Machine-learning estimates, not calculations

Task: estimate the ML-estimated HSE06 result for substitutional Mg on the Ga site directly beside Y occupying one Ga site in zinc-blende GaAs (space group F-43m).
Answer: binding energy with pair and constituents neutral -0.01 eV

Q: What does ML-estimated HSE06 give for interstitial Co next to interstitial Ga in wurtzite GaN?
A: The binding energy (positive if they attract) (Fermi level at mid-gap) is -0.68 eV.

Task: estimate the ML-HSE06 result for the P_C-Se_C pair in diamond.
Answer: binding energy for E_F pinned at the conduction band's bottom 1.8 eV

Q: What does ML-estimated HSE06 give for the C_Al-Cu_i complex in α-Al2O3?
A: The fixed-charge binding energy (q = 0) is 2.8 eV.